Estimates for ideal, clean interfaces

Formula & Method & Remark & Work of separation per unit area [J m⁻²] \\
\hline
orthorhombic Ta$_5$B$_6$(010) grown on cubic Ta(110) & ML-estimated r²SCAN+rVV10 & - & 6.3 \\
hexagonal Ru(0001) grown on orthorhombic SiS$_2$(110) & ML-estimated r²SCAN+rVV10 & this method failed a lab check: work of separation & 1.38 \\
orthorhombic BaAu$_2$P$_4$(001) grown on TiO$_2$(112) [I4$_1$/amd] & ML-estimated r²SCAN+rVV10 & - & 0.48 \\
Pm-3m Pd3Sn(100) on P-3m1 MgO2H2(0001) & ML-estimated r²SCAN+rVV10 & this method failed a lab check: work of separation & 0.63 \\
hexagonal TiB$_2$(10$\bar{1}$1) grown on hexagonal Mo$_2$GaC(0001) & ML-estimated r²SCAN+rVV10 & - & 4.95 \\
cubic CaF$_2$(110) grown on cubic KMgF$_3$(110) & ML-estimated r²SCAN+rVV10 & - & 0.78 \\
cubic ScPt(110) grown on tetragonal TaTe$_4$(100) & ML-estimated r²SCAN+rVV10 & - & 1.22 \\
cubic Li(100) grown on cubic BP(100) & ML-estimated r²SCAN+rVV10 & this method failed a lab check: work of separation & 2.78 \\
cubic Mo(110) grown on cubic YPt$_3$(111) & ML-estimated r²SCAN+rVV10 & - & 4.51 \\
cubic ScAl$_3$(100) grown on trigonal Sc$_2$C(0001) & ML-estimated r²SCAN+rVV10 & - & 3.02 \\
Fm-3m LaBi(100) on P4/nmm LaOCl(001) & ML-estimated r²SCAN+rVV10 & this method failed a lab check: work of separation & 0.31 \\
P6222 NbSi2(10-10) on Pm-3m LaSn3(110) & ML-estimated r²SCAN+rVV10 & - & 2.4 \\
Im-3m Cr(111) on P42/mnm TaO2(110) & ML-estimated r²SCAN+rVV10 & - & 2.64 \\
Im-3m Nb(111) on Fm-3m Al(110) & ML-estimated r²SCAN+rVV10 & - & 4.32 \\
tetragonal Mo$_2$N(100) grown on cubic InTe(111) & ML-estimated r²SCAN+rVV10 & - & 1.63 \\
hexagonal C(0001) grown on tetragonal Mo$_2$N(101) & ML-estimated r²SCAN+rVV10 & - & 1.37 \\